Within ML-r2SCAN, B2O2S (P-1) is found to have a B0 of 17.7 GPa. Within ML-r2SCAN, amorphous 81.8In₂O₃–18.2SiO₂ (mol%) (remark: a learned potential made the glass) is found to have a static dielectric constant ε0 of 15.0. Within ML-HSE06 + SOC, In0.0625Al0.9375P/In0.375Ga0.625P on GaAs(110) (remark: this method failed a lab check) is found to have a valence band offset Ev(In₀.₀₆₂₅Al₀.₉₃₇₅P) − Ev(In₀.₃₇₅Ga₀.₆₂₅P) of -0.42 eV. Within ML-r2SCAN, the (010) surface of AuGaSiO5 (Pnnm) (from the bulk band edges) is found to have an E_vac − E_VBM of 8.24 eV. The (111) facet of Ca₆Ag₂Ge₂Pd₅Pt₁₀ (P4/mmm) was studied in ML-RPBE, where its E_ads of OH (RPBE) equals -0.53 eV. Within ML-r2SCAN, the VPt/SiGe(110) interface is found to have an interface energy E_int of 0.35 J/m². Tl6MoO12 (R-3) (temperature: 300) was studied in ML-r2SCAN, where its isotopically pure average lattice thermal conductivity at room temperature (r2SCAN, BTE) equals 1.70 W m⁻¹ K⁻¹. The (001) facet of tricalcium phosphate (Ca₃(PO₄)₂) (P2₁/c) (from the bulk band edges) was studied in ML-r²SCAN+U, where its E_vac − E_VBM equals 6.14 eV. Ba2CaMoO6 (P21/c) was studied in ML-r²SCANh, where its static k value equals 27.7. Within ML-r2SCAN, nickel sulfate (NiSO₄) (P2₁/m) (temperature: 300) is found to have an isotopically pure average lattice thermal conductivity at room temperature (r2SCAN, BTE) of 6.1 W m⁻¹ K⁻¹. zinc in aluminum at 500 K was studied in ML-r2SCAN, where its free energy change per solute atom on segregation from the bulk to grain boundaries equals -0.16 eV. Within an ML model of a learned potential, amorphous 87.6SiO₂–8.4Y₂O₃–3.9La₂O₃ (mol%) is found to have a density (d) of 2.91 g cm⁻³. the CaAg/Si(001) interface, with Ir segregation was studied in ML-r2SCAN, where its interface energy E_int equals -0.12 J/m². Within ML-r2SCAN, Y₂Ti₅Cu₆Bi₄ (C2/m) is found to have an E_form of -0.30 eV/atom. Rh₅AgZn₄ (P4/mmm) was studied in ML-r2SCAN, where its shear modulus G equals 72 GPa. Within ML-r²SCAN+rVV10, the (110) facet of Zn₃SeS₂ (Cmc2₁) is found to have an E_vac − E_VBM of 6.33 eV. the MgRh/Si(110) interface, with P segregation was studied in ML-r2SCAN, where its interface energy E_int equals -0.88 J/m². Within ML-HSE06 + SOC, the Ga₀.₄₃₇₅In₀.₅₆₂₅As/Ga₀.₀₆₂₅In₀.₉₃₇₅As interface on In₀.₈₇₅Al₀.₁₂₅As(001) (remark: this method failed a lab check) is found to have a conduction band offset Ec(In₀.₉₃₇₅Ga₀.₀₆₂₅As) − Ec(In₀.₅₆₂₅Ga₀.₄₃₇₅As) of -0.09 eV. the Al₀.₆₂₅Ga₀.₃₇₅As₀.₈₇₅Sb₀.₁₂₅/Al₀.₂₅Ga₀.₇₅As₀.₀₆₂₅Sb₀.₉₃₇₅ interface on GaAs(001) was studied in ML-HSE06 + SOC (remark: this method failed a lab check), where its conduction band offset Ec(Al₀.₂₅Ga₀.₇₅As₀.₀₆₂₅Sb₀.₉₃₇₅) − Ec(Al₀.₆₂₅Ga₀.₃₇₅As₀.₈₇₅Sb₀.₁₂₅) equals -0.09 eV. Within ML-r2SCAN, the (001) facet of Yb₂Hf₁₀Sn₄C₉ (Pmmm) is found to have a work function of 4.73 eV. Within ML-r²SCAN+rVV10, Mn3Si2Te6 (P-31c) (remark: without LO-TO splitting) is found to have a highest optical phonon frequency at Γ of 476 cm⁻¹. Within ML-r²SCAN with hybrid band edges, the 4H-SiC/a-B₀.₇Mg₀.₃O₁.₃₅ interface (remark: a learned potential made the glass; this method failed a lab check) is found to have a ΔEc (B₀.₇Mg₀.₃O₁.₃₅ relative to 4H-SiC) of 2.36 eV. Cu4Pb8Se9 (P-3m1) was studied in ML-HSE06, where its predicted energy band gap equals 0.47 eV. Ra₂GaFeTe₃O₁₁ (C2/c) was studied in ML-r2SCAN, where its B0 equals 51.7 GPa. The Bi_Mg–Mg_Bi double antisite in magnesium bismuthide (Mg₃Bi₂) (R3̄) (charge: 0) was studied in ML-r²SCAN+rVV10, where its swap energy ΔE_swap for two nearby atoms equals 3.06 eV. Within ML-HSE06 + SOC, Si0.125Ge0.875/Si0.8125Ge0.1875 on GaAs0.625P0.375(001) (remark: this method failed a lab check) is found to have a valence band offset Ev(Si₀.₁₂₅Ge₀.₈₇₅) − Ev(Si₀.₈₁₂₅Ge₀.₁₈₇₅) of 0.55 eV. Nd₂As₅P₅O₂₈ (P4̄2m) was studied in ML-r²SCAN, without spin-orbit coupling, over all directions, where its average electron effective mass equals 0.65 m0. Li₃Sr₂NbN₄ (Pnnm) was studied in ML-r2SCAN, where its average electron effective mass equals 0.92 m0. Within ML-r2SCAN, MgHf₅O₆ (C2/m) is found to have a bulk resistivity at room temperature of 53 μΩ-cm. The (001) facet of AgIrTe₄ (P2₁/c) was studied in ML-r²SCAN+rVV10, where its work function equals 4.69 eV. amorphous Te₅₅Ge₁₈Se₂₁S₆ was studied in ML-r²SCAN+D3 (remark: a learned potential made the glass), where its formation energy per atom (ΔEf) equals 0.01 eV/atom. The (201) facet of PdAu₅Zn₂ (Pbam) was studied in ML-r2SCAN, where its work function equals 4.93 eV.